Estimates, from a fitted model

# ML-estimated bulk modulus [GPa]; ML-estimated characteristic Debye temperature [K]
Pd<sub>3</sub>Bi<sub>2</sub>O<sub>6</sub> is 110 270
Au6H8N2O9F2 is 30 180
Li<sub>0.2</sub>Co<sub>0.8</sub>O is 160 500
Al0.29Ru0.71Ga [P213] is 180 450
Cs<sub>3</sub>GaO is 17 120
Zn<sub>0.94</sub>Cu<sub>0.06</sub>Au is 130 190
LaBaGe is 36 180
Pt<sub>1.18</sub>Fe<sub>0.0083</sub>Mn<sub>0.8217</sub>As<sub>0.99</sub> is 130 190
LaIr4Sb12 [Im-3] is 110 250
ZrNb2 is 140 200
SrMg<sub>2</sub>AgF<sub>7</sub> is 75 390
RbCoW<sub>2</sub>O<sub>8</sub> is 47 270
H<sub>4</sub>NaF<sub>2</sub>Br [No. 113] is 15 230
SmMn<sub>0.76</sub>Fe<sub>1.24</sub>Ge<sub>2</sub> is 100 320
La<sub>3</sub>Ni<sub>2</sub>Cl<sub>7</sub> is 35 220
K<sub>3</sub>SiIr<sub>2</sub> is 25 150